Estimates for ideal, clean interfaces

formula  functional  remark  work of separation [J/m²]
rock-salt HoS(100)/tetragonal CoPt(001)  ML-estimated r²SCAN+rVV10  -  2.89
Pm-3m Po(100) on Cmcm ZrSi(001)  ML-estimated r²SCAN+rVV10  -  1.3
hexagonal NiSb(10-11)/cubic RhSi(110)  ML-estimated r²SCAN+rVV10  -  2.29
hexagonal MgB2(10-10)/cubic CsCl(110)  ML-estimated r²SCAN+rVV10  this method failed a lab check: work of separation  0.59
monoclinic MoO2(010)/hexagonal SrPd5(0001)  ML-estimated r²SCAN+rVV10  -  1.86
hexagonal Re(0001)/rhombohedral Ni3S2(01-12)  ML-estimated r²SCAN+rVV10  -  3.24
cubic TaC(100)/D03 Fe3Si(100)  ML-estimated r²SCAN+rVV10  -  3.63
Fm-3m Cu(110) on F-43m NiMnSb(111)  ML-estimated r²SCAN+rVV10  -  3.3
Mo(110)/W2B(101) (CuAl2 type) interface  ML-estimated r²SCAN+rVV10  this method has passed no lab check, and failed one on pairs that react  5.49
orthorhombic VB(001)/orthorhombic RuSb2(010)  ML-estimated r²SCAN+rVV10  this method failed a lab check: work of separation  2.7
rhombohedral Sb(0001)/β′-NbRu(110)  ML-estimated r²SCAN+rVV10  -  2.15
P63/mmc NiSb(10-10) on I-42m Cu2ZnGeS4(110)  ML-estimated r²SCAN+rVV10  this method failed a lab check: work of separation  0.77
CrB-type NiB(111)/zircon-type CaCrO4(110)  ML-estimated r²SCAN+rVV10  this method failed a lab check: work of separation  0.9
Fm-3m NdS(100) on Pmna PdP2O6(010)  ML-estimated r²SCAN+rVV10  this method failed a lab check: work of separation  1.5
orthorhombic LaScO3(100)/tetragonal ZnSnP2(110)  ML-estimated r²SCAN+rVV10  -  1.3
D022 NbGa3(101)/monoclinic Pt5Se4(001)  ML-estimated r²SCAN+rVV10  -  1.85